Estimates from a network trained on simulations for known or invented materials

CoF2(110) covered by LaMg2(111) was studied in ML-r2SCAN+rVV10 with HSE06 band edges (remark: this method failed a lab check), where its n-type barrier height equals 1.9 eV.

cubic CdSe(100) covered by Ta2Si(112) was studied in ML-r2SCAN+rVV10 with HSE06 band edges (remark: this method failed a lab check), where its n-type barrier height equals 0.1 eV.

Within ML-r2SCAN+rVV10 with HSE06 band edges, HfS2(0001) covered by Al(100) (remark: this method failed a lab check) is found to have an n-type barrier height of 0.2 eV.

TiPtSn(100) covered by NdHg(111) was studied in ML-r2SCAN+rVV10 with HSE06 band edges (remark: this method failed a lab check; 4f levels left out), where its n-type barrier height equals 0.6 eV.